Surrogate-model predictions

| Compound | Symmetry | System | Functional | Remark | Result |
|---|---|---|---|---|---|
| β-Si3N4 | - | Hf on Si's site next to Zr on Si's site | ML-predicted HSE06 | - | binding energy (positive if they attract) (Hf_Si(-1) + Zr_Si(-1) → Hf_Si–Zr_Si(-2)) 0.43 eV |
| α-Al2O3 | - | substitutional lithium on the aluminum sublattice paired with an extra, interstitial iron atom | ML-estimated HSE06 | - | binding energy of the +2 complex 2.72 eV |
| wurtzite GaN | - | complex of one Li atom in place of a host Ga atom and a single N interstitial at nearest-neighbour separation | estimated HSE06 | - | binding energy (positive if they attract) (Li_Ga(0) + N_i(+1) → Li_Ga–N_i(+1)) 3.47 eV |
| silicon | - | vacancy of Si next to interstitial Co | ML-predicted HSE06 | shallow levels aren't counted | thermodynamic charge transition level (0/-1) from the valence band 0.68 eV |
| sinoite (Si2N2O) | - | nearest-neighbour configuration of Sn occupying one Si site and the V_Si defect | estimated HSE06 | - | E_B (neutral) 1.25 eV |
| bixbyite Y2O3 | - | Te_O substitutional defect directly beside an extra F atom between lattice sites | estimated HSE06 | - | binding energy of the -1 complex 0.6 eV |
| hafnon (HfSiO4) | - | F_O-N_i pair | ML-estimated HSE06 | shallow levels aren't counted | transition level above valence band (+4/+3) 0.35 eV |
| wurtzite ZnO | P63mc | Ti atom occupying a Zn site paired with interstitial Fe | ML-estimated HSE06 | - | equilibrium binding energy at the conduction band's bottom 0.16 eV |